# Estimates from a network trained on simulations for materials that may not exist (not simulated directly)

MgAgF3 [Imma, No. 74], evaluated at temperature T = 300 K by ML-r²SCAN → monoisotopic lattice thermal conductivity 2.27 W m-1 K-1
SiPS [Pnma, No. 62], evaluated at temperature T = 300 K by ML-r²SCAN → monoisotopic lattice thermal conductivity 14.4 W m-1 K-1
MgSe [P6_3mc, No. 186] by ML-r²SCAN → isotope-pure κph at T = 300 K, averaged over directions (BTE, r2SCAN) 25.8 W m-1 K-1
Cu2Sr2Pb2Fe3Ge4S16 [I-42d], temperature: 300 by ML-r²SCAN → isotope-pure κph at T = 300 K, averaged over directions (BTE, r2SCAN) 0.46 W m-1 K-1
RbCu2TaS4 [Ama2] by ML-r²SCAN → isotope-pure κph at T = 300 K, averaged over directions (BTE, r2SCAN) 0.64 W m-1 K-1
In2Ga2TcIrO12 [P3], at 300 K by ML-r²SCAN → monoisotopic lattice thermal conductivity 5.6 W m-1 K-1
Sr5Si2N6 [C2/c, No. 15], evaluated at temperature T = 300 K by ML-r²SCAN → monoisotopic lattice thermal conductivity 1.65 W m-1 K-1
Sr4RaSe5 [C2/m, No. 12], evaluated at temperature T = 300 K by ML-r²SCAN → monoisotopic lattice thermal conductivity 4.6 W m-1 K-1
TaCrBa2S6 [R-3m, No. 166] by ML-r²SCAN → isotope-pure κph at T = 300 K, averaged over directions (BTE, r2SCAN) 1.52 W m-1 K-1
Tl3USn2S6 [C2/m], temperature: 300 by ML-r2SCAN+rVV10 → isotope-pure κph at T = 300 K, averaged over directions (BTE, r2SCAN) 0.74 W m-1 K-1
CdInAlTe4 [I-4] by ML-r2SCAN+rVV10 → isotope-pure κph at T = 300 K, averaged over directions (BTE, r2SCAN) 3.22 W m-1 K-1
Bi2SnCuIn3O10 [Pbca, No. 61], evaluated at temperature T = 300 K by ML-r²SCAN → monoisotopic lattice thermal conductivity 1.91 W m-1 K-1
K3CsSeS [Immm, No. 71], evaluated at temperature T = 300 K by ML-r²SCAN → monoisotopic lattice thermal conductivity 0.93 W m-1 K-1
Ga2In2Tl2Te9 [P-4, No. 81] by ML-r²SCAN → isotope-pure κph at T = 300 K, averaged over directions (BTE, r2SCAN) 0.56 W m-1 K-1
MoBaO4 [Cmcm, No. 63], evaluated at temperature T = 300 K by ML-r²SCAN → monoisotopic lattice thermal conductivity 1.80 W m-1 K-1
AcSF [R-3m, No. 166], evaluated at temperature T = 300 K by ML-r²SCAN → monoisotopic lattice thermal conductivity 5.1 W m-1 K-1
Bi2Ag2Ga2CdBe2Se10 [Cm, No. 8] by ML-r²SCAN → isotope-pure κph at T = 300 K, averaged over directions (BTE, r2SCAN) 0.80 W m-1 K-1
Cs3B6H12Te4Br [Pc, No. 7], evaluated at temperature T = 300 K by ML-r²SCAN → monoisotopic lattice thermal conductivity 0.43 W m-1 K-1
AcBiSnO6 [P-31c], at 300 K by ML-r²SCAN → monoisotopic lattice thermal conductivity 6.1 W m-1 K-1
ZrRb2As2S6 [P-3, No. 147], evaluated at temperature T = 300 K by ML-r2SCAN+rVV10 → monoisotopic lattice thermal conductivity 0.94 W m-1 K-1
ordered Cd0.75Mg0.25Se [I-42m, No. 121], temperature: 300 by ML-r²SCAN → isotope-pure κph at T = 300 K, averaged over directions (BTE, r2SCAN) 5.1 W m-1 K-1
AlFeAg2S4 [Pmn2_1, No. 31], evaluated at temperature T = 300 K by ML-r²SCAN → monoisotopic lattice thermal conductivity 1.13 W m-1 K-1
Sr2SeF2 [P-3m1], at 300 K by ML-r²SCAN → monoisotopic lattice thermal conductivity 5.3 W m-1 K-1
ZnCd2HgMg4Sb16 [P1, No. 1] by ML-r2SCAN+rVV10 → isotope-pure κph at T = 300 K, averaged over directions (BTE, r2SCAN) 1.22 W m-1 K-1